Surrogate-model predictions

Task: estimate the estimated r2SCAN+rVV10 result for a monoclinic MoO2(100)/CsICl2(01-12) stack (remark: this method failed a lab check: work of separation).
Answer: work of separation 0.7 J/m2

Q: What does estimated r2SCAN+rVV10 give for the La2SiO5(−101)–Cu(111) interface (remark: this method failed a lab check: a work of adhesion's change between two substrates)?
A: The work of separation is 0.88 J/m2.

Task: estimate the estimated r2SCAN+rVV10 result for a Mo2C(010)/Hf2S(0001) stack.
Answer: work of separation 4.97 J/m2

Q: What does estimated r2SCAN+rVV10 give for a ThP(100)/BeO2H2(001) stack (remark: this method failed a lab check: work of separation)?
A: The work of separation is 0.64 J/m2.